At the ML-HSE06 level, Li2PbF6 (P-31m) shows an optical dielectric constant of 2.35.

At the ML-r2SCAN+rVV10 on a learned potential's paths level, Al migration by the interstitial mechanism in AlBi3As2Rh2N4 (P-4m2) (charge: 3, path: the easiest) shows a migration energy of 1.50 eV.

According to ML-r2SCAN+rVV10, the Rb3Sc3HfSe8(10-11) surface (R-3m) (from the bulk band edges) has an ionization energy of 4.39 eV.

At the ML-r2SCAN level, CoGe2Se2S2 (P-3) shows an optical dielectric constant of 9.9.

At the ML-r2SCAN level, Li22Zn3P12O43 (P21) shows a hole effective mass m_p* of 20.6 m₀.

According to ML-r2SCAN, Be2GeSiN4 (Pc) has an estimated energy band gap of 5.09 eV.

According to ML-r2SCAN, Hf4C2PSe (P-6m2) has an estimated energy band gap of 0.00 eV.

According to an ML model of a dielectric-dependent hybrid + SOC, the interface of SrZrO3 with Sr0.5Ba0.5ZrO3, pseudomorphic on LaInO3(001) (remark: this method failed a lab check) has a valence band lineup (SrZrO3 measured from Ba0.5Sr0.5ZrO3) of -0.06 eV.

According to ML-r2SCAN, a neutral terbium vacancy (V_Tb) in TbAl2Be2 (P4/nmm) (under terbium-rich conditions) has an E_f of 4.13 eV.

According to ML-r2SCAN, amorphous SiO2/HfO2 with a mixed-oxide dipole layer (75% Sm, 25% Mg) (remark: a learned potential made the glass; this method failed a lab check; the HfO2 is largely crystalline) has a V_th shift of -0.477 V.

At the ML-RPBE level, the Ga3Fe3Re2P3Ir2(21-37) surface (R-3m) shows an adsorption energy of atomic nitrogen at the GGA-RPBE level of -0.38 eV.

According to ML-r2SCAN, C13H10ClI2N (C2/c) has a r2SCAN electronic dielectric constant of 3.33.

According to ML-PBEsol, SrLa4Al4TiO15 (Pmma) has a bulk modulus B of 194 GPa.

According to ML-r2SCAN, the (001) surface of CaGd2O4 (Pnma) (from the bulk band edges) has an ionization energy of 5.78 eV.

At the ML-r2SCAN level, MgZrIrPd (F-43m) shows a shear elastic modulus of 37.3 GPa.

According to ML-HSE06, Cs3Mo2Br9 (P63/mmc) has an optical dielectric constant of 3.39.

According to ML-r2SCAN, amorphous La83Si17 oxide (remark: a learned potential made the glass) has a formation energy per atom of -3.46 eV per atom.

At the ML-r2SCAN+rVV10 level, amorphous Te48Ba36Ni16 oxide (remark: a learned potential made the glass) shows a Young's modulus of elasticity of 35.3 GPa.

At the ML-HSE06 level, Sr2SCl2 (P-3m1) shows an estimated energy band gap of 4.87 eV.

At the ML-r2SCAN level, CuNi2Mn3(PS4)6 (Cmcm) shows a bulk modulus B of 26.1 GPa.

At the ML-HSE06 level, Sr7Re4O19 (C2/m) shows a static dielectric constant ε_0 of 27.9.

At the ML-r2SCAN level, HfPdRu4Ge2 (R-3m) shows a bulk modulus B of 234 GPa.

At the ML-r2SCAN+rVV10 level, a film of Nb(110) on ε-TaN-type TaN(10−11) (remark: this method failed a lab check) shows a W_sep of 4.03 J m-2.

At the ML-r2SCAN level, Mg6Si4C4O7 (P-3m1) shows an electron effective mass of 0.50 m₀.

According to ML-r2SCAN, Cs2LaNpSe4 (P-3m1) has a shear elastic modulus of 20.4 GPa.

At the ML-DD-RSH-CAM level, Se on W's site in WSeS (P-6m2) (remark: further charges may be stable) shows a (+1/0) thermodynamic transition level above the valence band edge of 0.24 eV.

At the ML-r2SCAN level, a largely disordered Ru3Ba gate on amorphous HfO2 (remark: a learned potential made the glass; this method failed a lab check) shows an effective gate work function φ_m,eff of 3.46 eV.

According to ML-r2SCAN, quasi-harmonic to first order, LiPdTe (Pnma) has a r2SCAN-calculated average linear thermal expansivity at T = 300 K of 22.0 ppm/°C.

According to ML-r2SCAN with HSE06's shift, amorphous Si84Ba16 oxynitride with 83% N (remark: a learned potential made the glass; this method failed a lab check) has an estimated E_g (Tauc) of 4.29 eV.

According to ML-r2SCAN, amorphous Ni42Fe38B20 (remark: a learned potential made the glass) has a formation energy per atom of -0.03 eV per atom.

According to ML-r2SCAN+rVV10, a neutral sulfur vacancy (V_S) in ordered Hg0.5Zn0.5S (Pnma) (under sulfur-rich conditions) has an E_f of 1.55 eV.

At the ML-HSE06 + SOC level, the interface of Ga0.0625In0.9375As with In0.6875Ga0.3125As0.75Sb0.25, pseudomorphic on MgS0.5Te0.5(110) (remark: this method failed a lab check) shows a conduction band lineup (In0.6875Ga0.3125As0.75Sb0.25 measured from In0.9375Ga0.0625As) of 0.13 eV.